{"formula": "Ba2Gd2O13Si4", "sg": "C2/c", "xc": "ML-r2SCAN and HSE06", "static dielectric constant κ": 10}
{"formula": "SrMg2Bi2 (0001)/AlAs (110) stack", "xc": "ML-r2SCAN+rVV10 with HSE06 band edges", "valence band lineup (SrMg2Bi2 measured from AlAs) [eV]": 1.2}